Surrogate-model predictions

Compound & Method & Remark & Work of separation per unit area [J m⁻²] \\
\hline
P4/nmm InBi(001) on Fm-3m Rb2SnCl6(100) & ML-predicted r2SCAN+rVV10 & this method failed a lab check: work of separation & 0.2 \\
TiN(100) grown on TbZn(100) & ML-predicted r2SCAN+rVV10 & - & 2.1 \\
TaMoN(001) grown on KH(100) & ML-predicted r2SCAN+rVV10 & this method failed a lab check: work of separation & 0.8 \\
polar orthorhombic ZrO$_2$(110) grown on Bi$_4$Ge$_3$O$_{12}$(110) & ML-predicted r2SCAN+rVV10 & - & 1.8 \\